interface between crystalline Mo3Pd and a-ZrO2 | ML-r²SCAN (remark: a learned potential made the glass) | unrelaxed work of separation 2.66 J/m²
crystalline La on amorphous ZrO2 with 4.5 O/nm² between them | ML-r²SCAN (remark: a learned potential made the glass) | unrelaxed work of separation 4.42 J/m²
Al3Mg on amorphous Al2O3 with 4.5 O/nm² between them | ML-r²SCAN (remark: a learned potential made the glass) | unrelaxed work of separation 2.63 J/m²
interface between Al3Ti and a-SiO2 | ML-r²SCAN (remark: a learned potential made the glass) | unrelaxed work of separation 0.80 J/m²
largely disordered Sc3W on amorphous Al2O3 | ML-r²SCAN (remark: a learned potential made the glass) | unrelaxed work of separation 4.63 J/m²
interface between Nb3V and a-HfSiO4 | ML-r²SCAN (remark: a learned potential made the glass) | unrelaxed work of separation 2.21 J/m²
crystalline HfNbC2 on amorphous HfSiO4 with 2 O/nm² between them | ML-r²SCAN (remark: a learned potential made the glass) | unrelaxed work of separation 2.32 J/m²
interface between Lu3Mg and a-SiO2 | ML-r²SCAN (remark: a learned potential made the glass) | unrelaxed work of separation 3.05 J/m²
Au3Ru on amorphous Al2O3 | ML-r²SCAN (remark: a learned potential made the glass) | unrelaxed work of separation 0.58 J/m²
interface between AuCa and a-SiO2 | ML-r²SCAN (remark: a learned potential made the glass) | unrelaxed work of separation 1.88 J/m²
interface between MgZn and a-Al2O3 | ML-r²SCAN (remark: a learned potential made the glass) | unrelaxed work of separation 1.59 J/m²
interface between crystalline Ni3Ag and a-Al2O3, with 7 interfacial O atoms per nm² | ML-r²SCAN (remark: a learned potential made the glass) | unrelaxed work of separation 1.93 J/m²
crystalline W3Zn on amorphous HfO2 with 2 O/nm² between them | ML-r²SCAN (remark: a learned potential made the glass) | unrelaxed work of separation 3.03 J/m²
interface between crystalline Re3TaC4 and a-ZrO2, with 7 interfacial O atoms per nm² | ML-r²SCAN (remark: a learned potential made the glass) | unrelaxed work of separation 2.78 J/m²
interface between Ir3Ti and a-ZrO2 | ML-r²SCAN (remark: a learned potential made the glass) | unrelaxed work of separation 2.67 J/m²
interface between Tc3La and a-HfSiO4, with 2 interfacial O atoms per nm² | ML-r²SCAN (remark: a learned potential made the glass) | unrelaxed work of separation 2.09 J/m²
interface between ReRu and a-Al2O3 | ML-r²SCAN (remark: a learned potential made the glass) | unrelaxed work of separation 1.74 J/m²
interface between Pt3Ru and a-HfO2 | ML-r²SCAN (remark: a learned potential made the glass) | unrelaxed work of separation 1.64 J/m²
interface between crystalline Ti3Tl and a-Al2O3, with 4.5 interfacial O atoms per nm² | ML-r²SCAN (remark: a learned potential made the glass) | unrelaxed work of separation 2.53 J/m²
interface between Al3Cr and a-Al2O3, with 4.5 interfacial O atoms per nm² | ML-r²SCAN (remark: a learned potential made the glass) | unrelaxed work of separation 2.09 J/m²
interface between GaPt and a-HfO2 | ML-r²SCAN (remark: a learned potential made the glass) | unrelaxed work of separation 1.25 J/m²
interface between crystalline CoN and a-ZrO2, with 2 interfacial O atoms per nm² | ML-r²SCAN (remark: a learned potential made the glass) | unrelaxed work of separation 2.69 J/m²
interface between Re3Tl and a-ZrO2 | ML-r²SCAN (remark: a learned potential made the glass) | unrelaxed work of separation 0.45 J/m²
interface between Nb3Sb and a-HfO2, with 2 interfacial O atoms per nm² | ML-r²SCAN (remark: a learned potential made the glass) | unrelaxed work of separation 2.40 J/m²
BaHf on amorphous HfO2 | ML-r²SCAN (remark: a learned potential made the glass) | unrelaxed work of separation 2.43 J/m²
Ta3Re on amorphous Al2O3 | ML-r²SCAN (remark: a learned potential made the glass) | unrelaxed work of separation 3.05 J/m²
interface between crystalline AlSi and a-HfO2, with 7 interfacial O atoms per nm² | ML-r²SCAN (remark: a learned potential made the glass) | unrelaxed work of separation 3.37 J/m²
crystalline MoSc on amorphous Al2O3 with 7 O/nm² between them | ML-r²SCAN (remark: a learned potential made the glass) | unrelaxed work of separation 2.89 J/m²
largely disordered AuHf on amorphous Al2O3 | ML-r²SCAN (remark: a learned potential made the glass) | unrelaxed work of separation 3.37 J/m²
interface between Rh3Al and a-HfSiO4 | ML-r²SCAN (remark: a learned potential made the glass) | unrelaxed work of separation 1.18 J/m²
interface between Hf3Ca and a-HfO2 | ML-r²SCAN (remark: a learned potential made the glass) | unrelaxed work of separation 3.05 J/m²
interface between Hf3Ir and a-SiO2 | ML-r²SCAN (remark: a learned potential made the glass) | unrelaxed work of separation 2.99 J/m²